Compound & Space group & Functional & E_form [eV per atom] \\
\hline
YbPtZnGe & Pnma & ML-r2SCAN & -0.81 \\
Cs₄CdCl₆ & R3̄c & ML-r2SCAN & -2.08 \\